ML estimates for real and hypothetical materials (not first-principles results).

At the ML-r2SCAN with HSE06 band edges level, Fe/O-terminated diamond (111) (remark: this method failed a lab check) shows an electron barrier of 3.36 eV.

According to ML-r2SCAN with HSE06 band edges, ErGa3/GaAs (001) (remark: this method failed a lab check; 4f levels left out) has an electron barrier of 0.36 eV.

At the ML-r2SCAN with HSE06 band edges level, Nb3In on Si(110) (remark: this method failed a lab check) shows an electron barrier of 0.34 eV.

At the ML-r2SCAN with HSE06 band edges level, VGe2 on Si(001), with segregated As (remark: this method failed a lab check) shows an electron barrier of 0.43 eV.

At the ML-r2SCAN with HSE06 band edges level, TiGe2/AlN (000-1) (remark: this method failed a lab check) shows an electron barrier of 2.39 eV.

According to ML-r2SCAN with HSE06 band edges, W2B on AlSb(110) (remark: this method failed a lab check) has an electron barrier of 0.74 eV.

According to ML-r2SCAN with HSE06 band edges, PtAl2/CdZnTe2 (001) (remark: this method failed a lab check) has an electron barrier of 0.69 eV.

At the ML-r2SCAN with HSE06 band edges level, AuCu3/AlP (001) (remark: this method failed a lab check) shows an electron barrier of 0.81 eV.

At the ML-r2SCAN with HSE06 band edges level, Cr3Ga on ZnO(10-10) (remark: this method failed a lab check) shows an electron barrier of -0.02 eV.

According to ML-r2SCAN with HSE06 band edges, Hf3Ge2/Si (001), with interfacial Zn (remark: this method failed a lab check) has an electron barrier of 0.28 eV.

According to ML-r2SCAN with HSE06 band edges, Nb3Ga on ZnS(001) (remark: this method failed a lab check) has an electron barrier of 1.22 eV.

According to ML-r2SCAN with HSE06 band edges, Pd5B2/4H-SiC (000-1) (remark: this method failed a lab check) has an electron barrier of 1.17 eV.

At the ML-r2SCAN with HSE06 band edges level, PtSi/GaN (10-10) (remark: this method failed a lab check) shows an electron barrier of 0.78 eV.

At the ML-r2SCAN with HSE06 band edges level, TaB/3C-SiC (110) (remark: this method failed a lab check) shows an electron barrier of 0.62 eV.

At the ML-r2SCAN with HSE06 band edges level, Zr5Si3/Ge (111) (remark: this method failed a lab check) shows an electron barrier of 0.52 eV.

According to ML-r2SCAN with HSE06 band edges, LaTe on InAlAs2(001) (remark: this method failed a lab check) has an electron barrier of 0.43 eV.

At the ML-r2SCAN with HSE06 band edges level, V3Ir/Si (110), with interfacial Sn (remark: this method failed a lab check) shows an electron barrier of 0.51 eV.

At the ML-r2SCAN with HSE06 band edges level, PdSn3/c-BN (001) (remark: this method failed a lab check) shows an electron barrier of 3.29 eV.

According to ML-r2SCAN with HSE06 band edges, V2H/AlN (0001) (remark: this method failed a lab check) has an electron barrier of 2.08 eV.

According to ML-r2SCAN with HSE06 band edges, NiGa on 6H-SiC(0001) (remark: this method failed a lab check) has an electron barrier of 1.12 eV.

At the ML-r2SCAN with HSE06 band edges level, Hf5Si3 on Si(111), with segregated Be (remark: this method failed a lab check) shows an electron barrier of 0.45 eV.

At the ML-r2SCAN with HSE06 band edges level, Fe3Si/InGaAs2 (001) (remark: this method failed a lab check) shows an electron barrier of -0.07 eV.

According to ML-r2SCAN with HSE06 band edges, Fe5Si3/InGaP2 (001) (remark: this method failed a lab check) has an electron barrier of 0.81 eV.

At the ML-r2SCAN with HSE06 band edges level, Y3Au2 on AlGaN2(10-10) (remark: this method failed a lab check) shows an electron barrier of 1.78 eV.

According to ML-r2SCAN with HSE06 band edges, Nb3Se4/Ge (111) (remark: this method failed a lab check) has an electron barrier of 0.51 eV.

According to ML-r2SCAN with HSE06 band edges, Hf2Si/H-terminated diamond (110) (remark: this method failed a lab check) has an electron barrier of 4.84 eV.

According to ML-r2SCAN with HSE06 band edges, WIr/AlGaN2 (000-1) (remark: this method failed a lab check) has an electron barrier of 2.08 eV.

According to ML-r2SCAN with HSE06 band edges, TiIr/O-terminated diamond (001) (remark: this method failed a lab check) has an electron barrier of 3.23 eV.

According to ML-r2SCAN with HSE06 band edges, YRh5/AlGaN2 (0001) (remark: this method failed a lab check) has an electron barrier of 1.97 eV.

According to ML-r2SCAN with HSE06 band edges, Hf2Ga3/InAlAs2 (001) (remark: this method failed a lab check) has an electron barrier of 0.53 eV.

At the ML-r2SCAN with HSE06 band edges level, Rh2Ge on Si(001), with segregated Pd (remark: this method failed a lab check) shows an electron barrier of 0.70 eV.

At the ML-r2SCAN with HSE06 band edges level, PtSi/Ge (001) (remark: this method failed a lab check) shows an electron barrier of 0.65 eV.